# Approximate values from a learned model for possibly hypothetical materials

LiY3Zr3Cr6Pd2 (space group Fd-3m)
functional: ML-r²SCAN
formation enthalpy: -0.09 eV atom⁻¹